monoclinic WTeSe (11-1) (space group Cm), from the bulk band edges by ML-r2SCAN+rVV10 -> ionization energy 4.97 eV
orthorhombic MgSTeO6 (010) (space group P2_12_12), from the bulk band edges by ML-r2SCAN+rVV10 -> ionization energy 8.42 eV